Estimates for ideal, clean interfaces

Compound	Theory	Remark	Work of separation [J/m^2]
Al₃Sc(111)/NiSi(111) (MnP structure)	ML-predicted r2SCAN+rVV10	this method has passed no lab check, and failed one on pairs that react	2.85